# Predictions of a model fitted to DFT for known or invented materials

Compound  Symmetry  System  Method  Remark  Result
Zr2PtAl3  P4/mmm  -  ML-DFT (r2SCAN)  -  energy of formation -0.8 eV per atom
CdRuO3  Pnma  (010) face  ML-DFT (r2SCAN)  -  adsorption energy of H by r2SCAN -0.9 eV
YTlTe2  Pna21  -  ML-r2SCAN+rVV10  -  energy of formation -1.1 eV per atom
amorphous Si55Ta45 oxide  -  -  ML-r2SCAN with HSE06's shift  a learned potential made the glass; this method failed a lab check  predicted Tauc gap 5.1 eV
Li2HfZrMnCdSe8  P-1  -  ML-r2SCAN+rVV10  -  mean lattice thermal conductivity with one isotope of each element at 300 K by the Boltzmann equation in r2SCAN 1.3 W/(m K)
amorphous Zr91Ta9 oxynitride with 5% N  -  -  ML-r2SCAN+rVV10  a learned potential made the glass  formation energy -3.5 eV/atom
Al-Zr-Ta-O glass (cation ratio Al:Zr:Ta = 34:33:33)  -  -  ML-r2SCAN+rVV10  a learned potential made the glass  Young's modulus 123 GPa
amorphous Hf87La7Zr6 oxynitride with 50% N  -  -  ML-r2SCAN+rVV10  a learned potential made the glass  Young's modulus 155 GPa
Si31Y5.5O50.2N13.3 glass  -  -  ML-hybrid DFT (HSE06)  a learned potential made the glass  predicted gap with tail states 4.8 eV
interface of Cd0.6875Hg0.3125S with GaSb, (001) orientation, at the in-plane lattice constant of InAs  -  -  ML-HSE06 + spin-orbit coupling  this method failed a lab check  electron barrier from the first layer into the second 0.9 eV
Cu2CaSiSeS3  Cm  -  ML-r2SCANh  without LO-TO splitting  top optical phonon 514 cm⁻¹
LiMgAs  I-4m2  -  ML-DFT (r2SCAN)  -  shear modulus 36 GPa
Sr9Bi2Te6  P-4m2  v_Te^0, Te-rich  ML-r2SCAN+rVV10  -  defect formation energy 4.5 eV
Mg2Ta2O7  Fd-3m  (210) face  ML-DFT (r2SCAN)  -  surface energy 1.3 J/m²
amorphous Ge15S71Te14  -  -  ML-DFT (r2SCAN)  a learned potential made the glass  static dielectric constant 8
Co4InS8  F-43m  -  ML-hybrid DFT (HSE06)  -  predicted band gap 0.0 eV